Estimates, from a fitted model

For each compound: ML-estimated Debye temperature [K]; ML-estimated volume per atom [Å³]
Li<sub>3</sub>Cu<sub>2</sub>SbSe<sub>6</sub> is 220 22
TbP<sub>2</sub> [Cc] is 360 20
Pr0.98Ga0.0081Sb0.8019Te1.21 is 220 30
Nb<sub>0.7</sub>Mo<sub>0.3</sub>B<sub>2</sub> is 830 8.8
PPbSe<sub>2</sub> is 160 26
YBe<sub>3</sub>NiIrPb is 330 14.5
Ti5O0.06Te0.94As2 is 350 17.0
Mn<sub>0.02</sub>Sc<sub>0.98</sub>N is 820 11.3